The numbers that follow are not calculations or measurements: all are machine-learned estimates of what the specified method would give. Some random noise has been added.

According to estimated r2SCAN, the relaxed interfacial work of separation for Ni(111) bonded to Ta-ended TaN(0001) (ε-TaN structure) with a sheet density of 4.3e14 Zr atoms per cm² in between (remark: not checked against measurements) equals 5.2 J/m².
In estimated r2SCAN+rVV10, the separation energy per unit area (after relaxation, impurity kept on the side that minimizes the energy) associated with rhombohedral perovskite-type LaAlO3(10-14) covered first with Si at an areal density of 11.5 nm^-2 and then with Ru(0001) (remark: this method failed a lab check: a work of adhesion's change between two substrates) is 2.06 J/m2.
Within estimated HSE06, the pairwise binding energy for the P_Ge substitutional defect as a nearest neighbour of a substitutional Cu atom in Ge (remark: all defects neutral) comes to 1.33 eV.
What does estimated r2SCAN give for the segregation energy (energy change on moving the dopant from inside the semiconductor to its most stable interface site) of Ag at an interstitial site at the interface of Si(110) with an overlayer of ZrSi (FeB type) (remark: an idealized interface)? -1.64 eV.
We report the estimated r2SCAN segregation energy per dopant atom for Be substituting for Ge at the junction of Sc3Si5 and Ge(001) (remark: an idealized interface) as -1.2 eV.
The entry for one Au atom in an interstitial position in the interfacial region of W/Ge(001) (remark: an idealized interface) records the estimated r2SCAN segregation energy per atom (most stable interface position minus a position inside the semiconductor) as about -2.6 eV.
Entry for the nearest-neighbour configuration of an adsorbed Fe atom and an added Co atom on top of the layer in monolayer MoS2: estimated HSE06 neutral binding energy (referenced to the two isolated neutral defects, positive if pairing is favoured) = about 2.3 eV.
The value we adopt for the estimated HSE06 binding energy (separated minus paired, all defects neutral) of the first-neighbour pair formed by the C-on-Ge substitution and substitutional H on the Ge site in germanium is 0.2 eV.
For reference, the estimated HSE06 full dissociation energy (cost of separating the cluster into a vacancy and individual dopants, all neutral) for a vacancy whose nearest neighbours include two B and two Be in germanium is 0.9 eV.
The entry for substitutional Al on the Ge site and Sn substituting for Ge in adjacent positions in the Ge lattice (remark: all defects neutral) records the estimated HSE06 binding energy as 0.2 eV.
In the estimated HSE06 description of a single Mg atom replacing Si and W occupying one Si site on neighbouring sites in silicon, the pair binding energy (energy of the isolated neutral defects minus that of the neutral pair) is 1.4 eV.
Estimated r2SCAN+rVV10 predicts the relaxed work of separation for the Ir(111)/RuO2(110) (rutile structure) interface with a sheet density of 1.3e15 N atoms per cm² (remark: this method has passed no lab check, and failed one on pairs that react) to be 0.3 J/m2.
